# Learned estimates of DFT results for possibly hypothetical materials (not simulated directly)

Sb₂Te(0001) covered by perovskite CaSnO₃(001) | ML-r²SCAN+rVV10 (remark: this method failed a lab check) | work of separation (WoS): 0.5 J m-2
Fm-3m Pd(100) on P-4m2 Ga2AsP(100) [zincblende (110)] | ML-r²SCAN+rVV10 (remark: this method failed a lab check) | work of separation (WoS): 3.0 J m-2
rhombohedral GeTe(112̄0) covered by Ba₂ZrS₄(001) | ML-r²SCAN+rVV10 (remark: this method failed a lab check) | work of separation (WoS): 0.5 J m-2
Fm-3m BaF2(110) on I-42d CuInSe2(103) | ML-r²SCAN+rVV10 (remark: this method failed a lab check) | work of separation (WoS): 0.5 J m-2
Sr₂NI(101̄4) covered by Au(110) | ML-r²SCAN+rVV10 (remark: this method failed a lab check) | work of separation (WoS): 1.3 J m-2
P212121 Ag2GeO3(010) on P4/nmm PbClF(001) | ML-r²SCAN+rVV10 (remark: this method failed a lab check) | work of separation (WoS): 0.8 J m-2
SrGa₂Te₄(010) covered by NiTe₂(0001) | ML-r²SCAN+rVV10 (remark: this method failed a lab check) | work of separation (WoS): 0.4 J m-2
Ir(100) covered by Ba₅Sb₄(100) | ML-r²SCAN+rVV10 (remark: this method failed a lab check) | work of separation (WoS): 2.9 J m-2
K₃P(0001) covered by MgO(100) | ML-r²SCAN+rVV10 (remark: this method failed a lab check) | work of separation (WoS): 0.2 J m-2
Rb₂S(110) covered by WSi₂(110), coincidence cell 2 | ML-r²SCAN+rVV10 (remark: this method failed a lab check) | work of separation (WoS): 0.8 J m-2
ScSb(100) covered by P(010) | ML-r²SCAN+rVV10 (remark: this method failed a lab check) | work of separation (WoS): 0.5 J m-2
YP(100) covered by TaNi₂(112) | ML-r²SCAN+rVV10 (remark: this method failed a lab check) | work of separation (WoS): 2.9 J m-2
rhombohedral Al₂O₃(011̄2) covered by ZrNi₃(101̄0) | ML-r²SCAN+rVV10 (remark: this method failed a lab check) | work of separation (WoS): 1.9 J m-2
cubic ZrO₂(111) covered by TiSi₂(111) (Fddd) | ML-r²SCAN+rVV10 (remark: this method failed a lab check) | work of separation (WoS): 0.8 J m-2
Ag₂GeO₃(001) covered by tetragonal GeO₂(100) | ML-r²SCAN+rVV10 (remark: this method failed a lab check) | work of separation (WoS): 1.2 J m-2
NbRh₃(111) covered by Ca(111) | ML-r²SCAN+rVV10 (remark: this method failed a lab check) | work of separation (WoS): 2.8 J m-2